Rough figures, taken from calculations and perturbed at random

θ-Al2O3, magnesium–vacancy complex (Mg_Al–V_Al) / approximate HSE (remark: Mg_Al–v_Al can rearrange into a lower defect) / transition level above valence band (-1/-2): 1.44 eV
β-Si3N4, phosphorus-for-silicon substitution (P_Si) / approximate HSE (remark: some electrons of P_Si(-3) may be the host's own) / transition level above valence band (-1/-3): 5.2 eV